Rough figures, taken from calculations and perturbed at random

Q: What does approximate HSE06 hybrid DFT give for the Nb_Hf–Si_Hf center in monoclinic HfO2 in P21/c?
A: The transition level below conduction band (-1/-2) is 0.74 eV.